Rough figures, taken from calculations and perturbed at random

approximate HSE06 run on baddeleyite-type HfO2, complex formed by a calcium atom occupying a hafnium lattice site and a carbon atom occupying an oxygen lattice site (remark: the host may rearrange around C_O–Ca_Hf(+4); the host may rearrange around C_O(+6); C_O(+6) may not be converged) finished: binding energy (positive if they attract) (C_O(+6) + Ca_Hf(-2) → C_O–Ca_Hf(+4)) = 2.89 eV
approximate HSE06 run on hafnon (HfO4Si), complex formed by a silicon-on-hafnium antisite and a fluorine atom occupying an oxygen lattice site finished: binding energy (positive if they attract) (between neutral defects) = 2.17 eV